ML-HSE06 with spin-orbit coupling gives tetragonal URbSbO$_6$ in P4$_1$ a predicted band-gap energy of 3.77 eV.

ML-HSE predicts that monoclinic Li$_7$Na$_{21}$Si$_{29}$C in P2 has a predicted band-gap energy of 1.21 eV.

ML-DD-RSH-CAM with spin-orbit coupling gives Na4CdTeO6 in P-3m1 a predicted band-gap energy of 5.57 eV.

ML-HSE predicts that orthorhombic Al$_4$AgS$_7$ in Pmn2$_1$ has a predicted band-gap energy of 0.31 eV.

ML-HSE gives monoclinic Hf$_2$ZnN$_2$Se$_2$ in P2$_1$/c a predicted band-gap energy of 2.16 eV.

ML-HSE gives triclinic Rb$_2$Cu$_3$Se$_4$O$_{12}$ in P$\bar{1}$ a predicted band-gap energy of 3.61 eV.

ML-HSE predicts that rhombohedral Mg$_2$Fr$_3$F$_8$ in R$\bar{3}$m has a predicted band-gap energy of 0.00 eV.

ML-HSE gives YSc2Al9 in P4/mmm a predicted band-gap energy of 0.00 eV.

ML-HSE gives Ba7Ta6Sn2O24 in P31m a predicted band-gap energy of 3.01 eV.

ML-G0W0 with spin-orbit coupling gives orthorhombic Sr$_2$ZnS$_3$ in Fdd2 a predicted band-gap energy of 4.19 eV.

ML-HSE predicts that monoclinic Tl$_3$LiNa$_2$I$_6$ in C2/m has a predicted band-gap energy of 3.25 eV.

ML-HSE gives K2PbSe4Sn in I-42m a predicted band-gap energy of 2.34 eV.

ML-HSE gives LaGe2 in P63mc a predicted band-gap energy of 0.00 eV.

ML-HSE predicts that monoclinic SnY$_2$Se in C2/m has a predicted band-gap energy of 0.00 eV.

ML-HSE predicts that trigonal H$_3$BO$_3$ in P3$_2$ has a predicted band-gap energy of 8.39 eV.

ML-G0W0 with spin-orbit coupling gives MgZr2Sn2OsPt in Cc a predicted band-gap energy of 1.02 eV.